Pd(001) on top of α-MoB-type MoB(112)
functional: ML-r²SCAN+rVV10
remark: this method failed a lab check
interfacial cleavage energy: 4.28 J m-2

Cu$_{3}$Au(111) on top of tugarinovite-type MoO$_{2}$(010)
functional: ML-r²SCAN+rVV10
remark: this method failed a lab check
interfacial cleavage energy: 0.93 J m-2

CuAu(101) on top of TiSi-ended Mn5Si3-type Ti$_{5}$Si$_{3}$(0001)
functional: ML-r²SCAN+rVV10
remark: this method failed a lab check
interfacial cleavage energy: 2.92 J m-2

Mo(110) on top of Ti-ended 211 MAX-type Ti$_{2}$AlC(0001)
functional: ML-r²SCAN+rVV10
remark: this method failed a lab check
interfacial cleavage energy: 5.19 J m-2

Sb(0001) on top of TiO$_{2}$(101) (rutile type)
functional: ML-r²SCAN+rVV10
remark: this method failed a lab check
interfacial cleavage energy: 0.30 J m-2

Ta(110) on Pt2Si(101) (ThH2 structure)
functional: ML-r²SCAN+rVV10
remark: this method failed a lab check
interfacial cleavage energy: 4.08 J m-2

Pt(001) on Ta2C(01−11) (anti-CdI2 structure)
functional: ML-r²SCAN+rVV10
remark: this method failed a lab check
interfacial cleavage energy: 5.07 J m-2

Cd(0001) on top of HfO$_{2}$(110) (polar orthorhombic hafnia type)
functional: ML-r²SCAN+rVV10
remark: this method failed a lab check
interfacial cleavage energy: 0.85 J m-2